Estimates from a network trained on simulations for known or invented materials.

According to ML-r²SCAN+rVV10, Tl₂UBr₆ (P1̄, #2) has a mh of 11 m₀.

According to ML-r²SCAN+rVV10, Fr₂TeCl₄ (I4/mmm, #139) has a mh of 11 m₀.